A fitted model's guesses.

Q: What does ML-r2SCAN+rVV10 give for MgHgSn2N4 (I-4, no. 82)?
A: The estimated logarithmic volume derivative of the minimum direct bandgap is -2.75 eV.

Q: What does ML-DFT-r2SCAN give for Ca2PtTiSi2O10 (P-1)?
A: The estimated logarithmic volume derivative of the minimum direct bandgap is -2.08 eV.

Task: estimate the ML-r2SCAN+rVV10 result for C12H12Br2MgN2 (C2/c, no. 15).
Answer: estimated logarithmic volume derivative of the minimum direct bandgap 0.77 eV

Q: What does ML-DFT-r2SCAN give for Li3Ag3Mo2O6F6 (R-3, no. 148)?
A: The estimated logarithmic volume derivative of the minimum direct bandgap is 1.65 eV.

Task: estimate the ML-r2SCAN+rVV10 result for Si2H3CuO2 (P21/m).
Answer: estimated logarithmic volume derivative of the minimum direct bandgap 1.43 eV

Task: estimate the ML-DFT-r2SCAN result for BaV2SiO8 (C2/m, no. 12).
Answer: estimated logarithmic volume derivative of the minimum direct bandgap -1.29 eV

Q: What does ML-DFT-r2SCAN give for Mn4Ni2Sn3O9 (Imm2, no. 44)?
A: The estimated logarithmic volume derivative of the minimum direct bandgap is 1.73 eV.

Q: What does ML-r2SCAN+U give for Cs2LiAlCr2F10 (R-3m)?
A: The estimated logarithmic volume derivative of the minimum direct bandgap is 0.39 eV.

Q: What does ML-DFT-r2SCAN give for NaMg(SeO3)2 (C2/m, no. 12)?
A: The estimated logarithmic volume derivative of the minimum direct bandgap is 0.22 eV.

Task: estimate the ML-r2SCAN+rVV10 result for WMoOS3 (P-6m2).
Answer: estimated logarithmic volume derivative of the minimum direct bandgap -1.30 eV

Q: What does ML-r2SCAN+U+rVV10 give for Mn2Na3O5Br3 (P-1, no. 2)?
A: The estimated logarithmic volume derivative of the minimum direct bandgap is 0.14 eV.

Q: What does ML-DFT-r2SCAN give for SrCaSe2 (R-3m, no. 166)?
A: The estimated logarithmic volume derivative of the minimum direct bandgap is 1.51 eV.

Task: estimate the ML-DFT-r2SCAN result for TlGa3CoAuO8 (C2/c, no. 15).
Answer: estimated logarithmic volume derivative of the minimum direct bandgap -0.12 eV

Task: estimate the ML-r2SCAN+U result for LuGe2O6 (P-1, no. 2).
Answer: estimated logarithmic volume derivative of the minimum direct bandgap -1.69 eV

Task: estimate the ML-r2SCAN+rVV10 result for MgBe5P4 (P2/m, no. 10).
Answer: estimated logarithmic volume derivative of the minimum direct bandgap 0.81 eV

Task: estimate the ML-r2SCAN+U result for Fe4Cu3Ni4AgBr18F6 (P-31c, no. 163).
Answer: estimated logarithmic volume derivative of the minimum direct bandgap 0.24 eV